Rough figures, taken from calculations and perturbed at random

- monoclinic hafnium oxide, Hf-site Zr complexed with Hf-site Ba: approximate HSE06 (remark: the host may rearrange around Ba_Hf–Zr_Hf(0); the host may rearrange around Ba_Hf(0)) pairing energy (positive = bound) for neutral defects 0.8 eV
- α-alumina, Al-site Zn complexed with Al-site Ca: approximate HSE06 (remark: the host may rearrange around Ca_Al–Zn_Al(+2)) pairing energy (positive = bound) for (Ca_Al-Zn_Al)²⁺ formed from Ca_Al¹⁺ + Zn_Al¹⁺ 0.85 eV
- silicon, interstitial Cl complexed with a substitutional Bi impurity: approximate HSE06 pairing energy (positive = bound) for neutral defects 0.36 eV
- 4H-silicon carbide, Si-site Ti complexed with C-site S: approximate HSE06 pairing energy (positive = bound) for (S_C-Ti_Si)⁰ formed from S_C⁰ + Ti_Si⁰ 1.18 eV
- c-indium oxide, In-site Zn complexed with O-site F: approximate HSE06 pairing energy (positive = bound) for (F_O-Zn_In)¹⁺ formed from F_O¹⁺ + Zn_In⁰ -0.08 eV